Estimates for ideal, clean interfaces

{"formula": "L12 VRh3(110)/hexagonal Re(0001)", "xc": "estimated r²SCAN+rVV10", "work of separation per unit area [J m-2]": 4.79}
{"formula": "trigonal SrMg2As2(0001)/cubic CuI(111)B", "xc": "estimated r²SCAN+rVV10", "work of separation per unit area [J m-2]": 0.8}
{"formula": "orthorhombic W2C(111)/orthorhombic InI(010)", "xc": "estimated r²SCAN+rVV10", "remark": "this method failed a lab check: work of separation", "work of separation per unit area [J m-2]": 1.57}
{"formula": "hexagonal Ta4AlC3(0001)/orthorhombic BaPd(010)", "xc": "estimated r²SCAN+rVV10", "work of separation per unit area [J m-2]": 1.53}